Machine-learning estimates, not calculations

Compound  Method  Remark  Work of separation [J/m²]
hexagonal Zr5Al3C (0001) grown on cubic sodium sulfide (111)  ML-r2SCAN+rVV10  this method failed a lab check: work of separation  1.41
monoclinic tantalum ditelluride (20-1) grown on rhombohedral sodium bismuthate (0001)  ML-r2SCAN+rVV10  this method failed a lab check: work of separation  0.31
body-centered cubic tungsten (111) grown on cubic Ba3SnO (111)  ML-r2SCAN+rVV10  -  2.26
cadmium (0001)/molybdenum disilicide (001) interface  ML-r2SCAN+rVV10  this method has passed no lab check, and failed one on pairs that react  1.46
orthorhombic Ag3Sn (001) grown on tetragonal VNi3 (001)  ML-r2SCAN+rVV10  -  2.92
F-43m NiMnSb(110) on Pbcn FeAl3Si2(001)  ML-r2SCAN+rVV10  -  2.38
Cmcm NiB(010) on R-3m CaCN2(01-12)  ML-r2SCAN+rVV10  this method failed a lab check: work of separation  0.76
CuAu (101)/corundum-structured gallium oxide (0001) interface  ML-r2SCAN+rVV10  this method failed a lab check: a work of adhesion's change between two substrates  1.16
indium monoselenide (0001) (P6_3/mmc) grown on tetragonal scandium vanadate (100)  ML-r2SCAN+rVV10  -  0.28
Mn5Si3-type pentatitanium trisilicide (10-10) grown on monoclinic copper germanium sulfide (010)  ML-r2SCAN+rVV10  this method failed a lab check: work of separation  3.18
rhombohedral diyttrium carbide (0001) grown on cubic Cu3Au (111)  ML-r2SCAN+rVV10  -  3
Pm-3m SrTiO3(110) on Pnma LaRhO3(001)  ML-r2SCAN+rVV10  -  3.01
P42/n Zr3Ge(100) on Fm-3m ZrB12(110)  ML-r2SCAN+rVV10  -  4.98
hexagonal zinc sulfide (10-10) [4H polytype] grown on rhombohedral thallium bismuth sulfide (01-12)  ML-r2SCAN+rVV10  -  0.61
Ba(110) on HfSi(210) (FeB structure)  ML-r2SCAN+rVV10  this method has passed no lab check, and failed one on pairs that react  1.54
B2 TbZn (110) grown on cubic sodium bromide (110)  ML-r2SCAN+rVV10  this method failed a lab check: work of separation  0.68
Pnnm NiSb2(101) on I4/mmm Sr2TiO4(001)  ML-r2SCAN+rVV10  this method failed a lab check: work of separation  0.51
Fd-3m LuIr2(111) on Pm-3m VIr3(100)  ML-r2SCAN+rVV10  -  5.49
vanadium (110)/diniobium carbide (01−11) interface  ML-r2SCAN+rVV10  this method has passed no lab check, and failed one on pairs that react  4.67
tetragonal diplatinum silicide (101) grown on cubic Laves phase NdMg2 (110)  ML-r2SCAN+rVV10  -  3.01
cobalt aluminide (110)/strontium fluoride (110) interface  ML-r2SCAN+rVV10  this method failed a lab check: a work of adhesion's change between two substrates  0.46
P63/mmc Tc(10-10) on Pnma PtSi(100)  ML-r2SCAN+rVV10  -  3.84
orthorhombic scandium monogermanide (001) grown on rhombohedral calcium hexafluoroplatinate (01-12)  ML-r2SCAN+rVV10  this method failed a lab check: work of separation  3.86
C49 hafnium digermanide (010) grown on trigonal Sb2Te (0001)  ML-r2SCAN+rVV10  -  1.07